monoclinic LaBi$_{3}$S$_{8}$ (Cm, #8) (evaluated at temperature T = 300 K) was studied in ML-r²SCAN, where its lattice contribution to the thermal conductivity with 100 nm grains equals 0.81 W/(m·K).
Within ML-r²SCAN, hexagonal OsGe$_{2}$ (P6$_{2}$22, #180) (evaluated at temperature T = 300 K) is found to have a lattice contribution to the thermal conductivity with 100 nm grains of 3.90 W/(m·K).
Within ML-r²SCAN, AuGaS2 (Cc) (at 300 K) is found to have a lattice contribution to the thermal conductivity with 100 nm grains of 1.82 W/(m·K).
Within ML-r²SCAN, Mg2ZrO4 (Pbam) (at 300 K) is found to have a lattice contribution to the thermal conductivity with 100 nm grains of 5.5 W/(m·K).
Within ML-r²SCAN, BaMg2Nb3Sb3O18 (P-1) (at 300 K) is found to have a lattice contribution to the thermal conductivity with 100 nm grains of 2.34 W/(m·K).
orthorhombic Sc$_{2}$HfO$_{5}$ (Pnma, #62) (evaluated at temperature T = 300 K) was studied in ML-r²SCAN, where its lattice contribution to the thermal conductivity with 100 nm grains equals 2.14 W/(m·K).
orthorhombic Ba$_{2}$CaF$_{6}$ (Immm, #71) (evaluated at temperature T = 300 K) was studied in ML-r²SCAN, where its lattice contribution to the thermal conductivity with 100 nm grains equals 2.16 W/(m·K).
orthorhombic Sr$_{3}$Cr$_{2}$Bi$_{2}$As$_{2}$O$_{14}$ (Pmmm, #47) (evaluated at temperature T = 300 K) was studied in ML-r²SCAN+U, where its lattice contribution to the thermal conductivity with 100 nm grains equals 1.39 W/(m·K).
Within ML-r²SCAN, olivine Fe$_{2}$GeS$_{4}$ (evaluated at temperature T = 300 K) is found to have a lattice contribution to the thermal conductivity with 100 nm grains of 1.79 W/(m·K).
Within ML-r²SCAN, monoclinic HoSbS$_{3}$O (P2/c, #13) (evaluated at temperature T = 300 K) is found to have a lattice contribution to the thermal conductivity with 100 nm grains of 1.42 W/(m·K).
Within ML-r²SCAN+rVV10, PbGdCuSe3 (Cmcm) (at 300 K) is found to have a lattice contribution to the thermal conductivity with 100 nm grains of 0.67 W/(m·K).
Au3P11 (Cm) (at 300 K) was studied in ML-r²SCAN, where its lattice contribution to the thermal conductivity with 100 nm grains equals 0.70 W/(m·K).
Mg3BiRhO6 (P4bm) (at 300 K) was studied in ML-r²SCAN, where its lattice contribution to the thermal conductivity with 100 nm grains equals 6.2 W/(m·K).
Within ML-r²SCAN, tetragonal Sr$_{3}$AlN$_{3}$ (P$\bar{4}$, #81) (evaluated at temperature T = 300 K) is found to have a lattice contribution to the thermal conductivity with 100 nm grains of 1.93 W/(m·K).
P2S3 (P-1) (at 300 K) was studied in ML-r²SCAN+rVV10, where its lattice contribution to the thermal conductivity with 100 nm grains equals 2.16 W/(m·K).
trigonal ZrTiS$_{4}$ (P31c, #159) (evaluated at temperature T = 300 K) was studied in ML-r²SCAN+rVV10, where its lattice contribution to the thermal conductivity with 100 nm grains equals 3.07 W/(m·K).
orthorhombic Al$_{4}$InGaSb$_{6}$ (P2$_{1}$2$_{1}$2$_{1}$, #19) (evaluated at temperature T = 300 K) was studied in ML-r²SCAN, where its lattice contribution to the thermal conductivity with 100 nm grains equals 5.1 W/(m·K).
Within ML-r²SCAN, monoclinic Li$_{2}$Ge(OH)$_{6}$ (P2$_{1}$/c, #14) (evaluated at temperature T = 300 K) is found to have a lattice contribution to the thermal conductivity with 100 nm grains of 3.18 W/(m·K).
Within ML-r²SCAN+U, orthorhombic La$_{3}$BiO$_{6}$ (Cmc2$_{1}$, #36) (evaluated at temperature T = 300 K) is found to have a lattice contribution to the thermal conductivity with 100 nm grains of 1.49 W/(m·K).
Within ML-r²SCAN, cubic Sr$_{3}$CN$_{3}$ (Fm$\bar{3}$m, #225) (evaluated at temperature T = 300 K) is found to have a lattice contribution to the thermal conductivity with 100 nm grains of 1.99 W/(m·K).
KBiF₄ (No. 88) (at 300 K) was studied in ML-r²SCAN, where its lattice contribution to the thermal conductivity with 100 nm grains equals 1.08 W/(m·K).
tetragonal NiY$_{2}$O$_{4}$ (P4$_{1}$22, #91) (evaluated at temperature T = 300 K) was studied in ML-r²SCAN+U, where its lattice contribution to the thermal conductivity with 100 nm grains equals 4.12 W/(m·K).
tetragonal Rb$_{4}$SiS$_{4}$ (P4$_{2}$/nmc, #137) (evaluated at temperature T = 300 K) was studied in ML-r²SCAN+rVV10, where its lattice contribution to the thermal conductivity with 100 nm grains equals 0.63 W/(m·K).
Within ML-r²SCAN+rVV10, tetragonal AgAlI$_{4}$ (I$\bar{4}$, #82) (evaluated at temperature T = 300 K) is found to have a lattice contribution to the thermal conductivity with 100 nm grains of 0.340 W/(m·K).
Within ML-r²SCAN, orthorhombic RhN$_{12}$ (Pmn2$_{1}$, #31) (evaluated at temperature T = 300 K) is found to have a lattice contribution to the thermal conductivity with 100 nm grains of 1.75 W/(m·K).
orthorhombic GdDySc$_{2}$O$_{6}$ (Pnma, #62) (evaluated at temperature T = 300 K) was studied in ML-r²SCAN, where its lattice contribution to the thermal conductivity with 100 nm grains equals 2.08 W/(m·K).
Within ML-r²SCAN, monoclinic Ba$_{2}$Zn$_{2}$Sb$_{2}$O (C2/m, #12) (evaluated at temperature T = 300 K) is found to have a lattice contribution to the thermal conductivity with 100 nm grains of 1.64 W/(m·K).
orthorhombic KNi$_{2}$CoF$_{8}$ (Cmmm, #65) (evaluated at temperature T = 300 K) was studied in ML-r²SCAN+U, where its lattice contribution to the thermal conductivity with 100 nm grains equals 2.86 W/(m·K).
Within ML-r²SCAN+U, CuBO3 (P-1) (at 300 K) is found to have a lattice contribution to the thermal conductivity with 100 nm grains of 9.4 W/(m·K).
Within ML-r²SCAN+rVV10, orthorhombic KCsTe (Pnma, #62) (evaluated at temperature T = 300 K) is found to have a lattice contribution to the thermal conductivity with 100 nm grains of 0.50 W/(m·K).
hexagonal LaAl$_{3}$C$_{3}$ (P6$_{3}$mc, #186) (evaluated at temperature T = 300 K) was studied in ML-r²SCAN, where its lattice contribution to the thermal conductivity with 100 nm grains equals 5.5 W/(m·K).
Within ML-r²SCAN+U, orthorhombic La$_{3}$GaO$_{6}$ (Cmc2$_{1}$, #36) (evaluated at temperature T = 300 K) is found to have a lattice contribution to the thermal conductivity with 100 nm grains of 2.30 W/(m·K).